ML estimates for possibly hypothetical materials (not first-principles results).

ML-r2SCAN+U run on Mn1 O4 Sr2 in I4/mmm finished: vibrational zero-point energy = 58.5 meV atom⁻¹
ML-r2SCAN run on F18 Mg1 Os3 Zn2 in R-3, temp. 300 K finished: median v_g (heat carriers) = 2.26 km/s
ML-r2SCAN run on Fe2 Ni1 Sb1 in F-43m finished: universal elastic anisotropy index = 3.2
ML-r2SCAN run on Ni3 Y7 in P6_3mc finished: Im ε_inter at ħω = 1 eV = 33.4
ML-r2SCAN + spin-orbit coupling run on Bi1 Br6 Cd1 K1 in P312 finished: valence-band spin splitting = 55.20 meV
ML-r2SCAN shifted to the HSE06 gap + spin-orbit coupling run on At1 F3 Tl2 Zn1 in P2_1/m finished: threshold energy for direct absorption of 1 per micrometer = 2.59 eV
ML-r2SCAN run on Ca2 I1 Pd1 Sb4 Se2 in P-4m2 finished: reflectivity at 550 nm = 38.8 %
ML-r2SCAN+rVV10 run on Ni1 P2 S8 Th1 in P4_2/mbc finished: estimated change in band gap per unit volumetric strain = 0.35 eV
ML-r2SCAN run on IrGeSi2O7 in C2 finished: position of the strongest infrared absorption band = 959 cm⁻¹
ML-r2SCAN+rVV10 run on Cl1 Ge1 S1 in Pnna finished: estimated direct band gap = 2.76 eV
ML-r2SCAN+rVV10 shifted to the HSE06 gap run on Br2 Cd1 Cl2 Rb2 in I4/mmm finished: birefringence Δn at long wavelengths = 0.036
ML-r2SCAN run on Al1 Br6 Ir1 in R-3, temp. 300 K finished: κ_lat = 2.79 W/mK
ML-r2SCAN run on As2 Mn1 Ti1 in P4/nmm finished: unscreened free-carrier plasma energy ħω_p = 3.69 eV
ML-r2SCAN run on As3 Mn3 Pb1 in P6_3/m finished: magnetization M = 0.001 μ_B/atom
ML-r2SCAN+rVV10 and r2SCAN run on Ba2Ce3Po14Sb14S15 in R3m finished: highest thickness coupling coefficient k_t² = 0.78 %
ML-r2SCAN run on La2 Pt1 Rh3 Sn4 in P-42m finished: ρλ figure of merit along the worst transport axis = 43.1 ×10⁻¹⁶ Ω m²
ML-r2SCAN run on Co7 Ta1 in I-4 finished: volume-specific absorption cross-section σ_abs/V of a small sphere in H₂O (700–1350 nm) = 3.58 μm²/μm³
ML-r2SCAN run on Al3 Co2 Zn1 in P4/mmm finished: cohesive energy E_c = 3.96 eV per atom
ML-r2SCAN + spin-orbit coupling run on Br2 Cs3 F1 in P-3m1 finished: r2SCAN band gap with spin-orbit coupling = 4.90 eV
ML-r2SCAN run on CaAl4Sb2O12 in I4/m finished: maximum phonon frequency = 856 cm⁻¹
ML-r2SCAN run on Au1 Mn1 Yb1 in Imm2 finished: reflectivity at 633 nm = 56.8 %
ML-r2SCAN run on Ca2 Cu1 Pt4 Sb3 in P-4m2 finished: Im ε_inter at ħω = 2 eV = 13.5
ML-r2SCAN run on CsC9 in P6/mmm finished: DOS at E_F = 0.216 per eV per atom
ML-r2SCAN run on Pt1 Si3 Y2 in P6/mmm finished: lowest of the three principal unscreened plasma energies = 3.40 eV